# Properties predicted by machine learning for known or invented materials

SrCu11B2O10 [P42/mnm]
functional: ML-r²SCAN+U
remark: without LO-TO splitting
ω_max(Γ): 1130 cm^-1

monoclinic PrMoO4 [C2/c]
functional: ML-r²SCAN+U and HSE06
static relative permittivity: 20.7

TiPdGe/GaSb(110)
functional: ML-DFT (r2SCAN)
interface energy per unit area: 0.77 J/m2

monolayer GaSe on Ni(111)
functional: ML-r²SCAN+rVV10 with HSE06 band edges
remark: this method failed a lab check
n-type Schottky barrier height: 0.86 eV

orthorhombic Sc2Pt5Al [Pbam]
functional: ML-DFT (r2SCAN)
shear elastic modulus: 69 GPa

monoclinic K2ZrI2Br4 [C2/m]
functional: ML-hybrid DFT (HSE06)
predicted energy band gap: 3.19 eV

tetragonal SrAu2O4(110) with a cubic InP(100) overlayer
functional: ML-r²SCAN+rVV10
remark: this method failed a lab check
work of interfacial separation: 2.52 J/m2

V3Pt [Pm-3n]
functional: ML-PBEsol + SOC
resistivity ρ at 300 K: 109 μΩ·cm

As2HfTa [Fm-3m], Hf and Ta on each other's sites, charge: 0
functional: ML-DFT (r2SCAN)
energy cost of swapping two nearby atoms: -0.12 eV

tetragonal Sc3Mn8Zn2SnGe2Ru4 [I4/mmm], (102) surface
functional: ML-DFT (r2SCAN)
workfunction: 3.97 eV

body-centered cubic Mo, dilute Ru impurity
functional: ML-DFT (r2SCAN)
solution energy E_sol (elemental solute reference): 0.60 eV

amorphous Si48C39N13 at 2.613 g/cm³
functional: ML-r²SCAN+rVV10
remark: a learned potential made the glass
modulus of elasticity: 237 GPa

tetragonal Si3As2Se3 [P-4], (201) surface
functional: ML-r²SCAN+rVV10
surface formation energy: 0.68 J/m2

face-centered cubic Pt, dilute Si impurity
functional: ML-DFT (r2SCAN)
solution energy E_sol (elemental solute reference): -1.40 eV

monoclinic PbHf4O9 [C2/m]
functional: ML-r²SCAN+U+rVV10
shear elastic modulus: 76 GPa

tetragonal Ca3PtIn12 [P4/mmm]
functional: ML-DFT (r2SCAN)
shear elastic modulus: 20.8 GPa